Rough figures, taken from calculations and perturbed at random

Crystal & System & Functional & Binding energy (positive if they attract) (N_O(-1) + Ti_Hf(-1) → N_O–Ti_Hf(-2)) [eV] \\
\hline
ferroelectric orthorhombic HfO2 & N in place of one O atom next to Ti in place of one Hf atom & approximate HSE06 & -0.55 \\